Estimates, from a fitted model

Columns: ML-estimated band gap energy [eV]; ML-estimated formation enthalpy per atom [eV per atom]
monoclinic K2Tl0.02Ga3Cu0.98Se6 (C2/c) is 1.7 -0.95
CuSeO4 is 2.7 -0.82
H7C6SIBr2O3 (P212121) is 3.3 -0.31
La0.9Ti1.1O2.28N0.66 is 1.7 -3.12
In1.9Rb0.1S2.6 is 2.0 -0.76
K2Ga2Se5 (potassium gallium selenide) is 2.2 -1.00
cubic Ba2MgMo0.2S0.8O6 (Fm-3m) is 3.0 -2.75
Sr3Pt2O7 is 1.9 -2.02
cubic Cs2WCl5.53O0.47 (Fm-3m) is 1.3 -1.75
CsMg0.74W1.26O6 (cesium magnesium tungsten oxide) is 4.1 -2.33
Sr2Ni0.92Mg0.08WO6 is 3.2 -2.65
orthorhombic HfTe4Si (Cmc2_1) is 0.8 -0.58
SnAs2S6 is 2.1 -0.25
Al2La3N5 (aluminum lanthanum nitride) is 2.7 -1.60
P0.85V0.15W2O8 is 2.3 -2.27
Cs2Te0.9Se0.1Cl6 is 2.8 -1.44
Mn0.02Cu1.9O0.99N0.09 is 2.4 -0.54
Rb2SrNb2Se11 (rubidium strontium niobium selenide) is 1.5 -0.95
KNa0.75Li0.25SO4 is 7.5 -2.11
BaAg2SnSe3.85S0.15 is 1.4 -0.82
La0.995Ce0.005VO4 (lanthanum cerium vanadium oxide) is 3.4 -3.19
tetragonal K0.2Cu1.8WSe4 (potassium copper tungsten selenide) (I-42m) is 1.6 -0.40
Re2PbS2.16O5.84 is 2.2 -1.26
AgBiO2 (silver bismuth oxide) is 2.1 -0.85